Estimates, from a fitted model

For each compound: ML-estimated atomic volume [Å³ per atom]; ML-estimated ΔH_f [eV/atom]; ML-estimated melting point [kelvin]
YMg₂GaSe₅ = 24.1, -1.45, 1400
Pb2CI2O3 = 22.8, -1.13, 900
MnCuC₂O₇ = 10.72, -1.43, 960
PdH₁₀C₃NCl₃ = 11.62, -0.34, 370
Ta₉NbS₂₅ = 22.1, -0.99, 1400
Cs₃Eu₂Cl₉ = 32.9, -2.42, 900
Ga₁₃WC₂ = 16.73, -0.03, 850
ZrRh₅ = 14.90, -0.41, 2100
AlCrMo₆H₃₄.₂Br₃.₈O₄₀ = 11.24, -1.31, 550
tetragonal ZnHgP₄C₄S₄ (I4̄) = 21.4, 0.15, 650
Sb₃P₄H₁₂CO = 15.10, -0.07, 400
Cu₄Nb₂WO₁₂ = 12.24, -1.86, 1500
LiMnH3 = 8.12, -0.25, 970
Dy₀.₀₄Tb₀.₉₆H₂ = 12.09, -0.75, 1600
monoclinic AsSeBr₃F₆ (P2₁/c) = 21.5, -1.38, 320
TeSb2O6 = 14.06, -1.39, 1100